formula & method & remark & work of separation W_sep [J/m²] \\
\hline
Ba (110) coating on Ti-terminated Ti3AlC2 (0001) & ML-r2SCAN+rVV10 & this method failed a lab check & 1.82 \\
Sc (0001) coating on Bi2O3 (−101) & ML-r2SCAN+rVV10 & this method failed a lab check & 4.74 \\
Os(0001) on AlF3(01−12) (rhombohedral trifluoride structure) & ML-r2SCAN+rVV10 & this method failed a lab check & 0.46 \\
Nb (110) coating on WO3 (010) & ML-r2SCAN+rVV10 & this method failed a lab check & 2.61 \\
Ba (110) coating on PdCoO2 (01−12) & ML-r2SCAN+rVV10 & this method failed a lab check & 2.59 \\
Pd (001) coating on SnO (001) & ML-r2SCAN+rVV10 & this method failed a lab check & 2.36 \\
V (110) coating on LiTaO3 (11−20) & ML-r2SCAN+rVV10 & this method failed a lab check & 2.81 \\
Re(0001) on BaO(110) (rock salt structure) & ML-r2SCAN+rVV10 & this method failed a lab check & 1.39 \\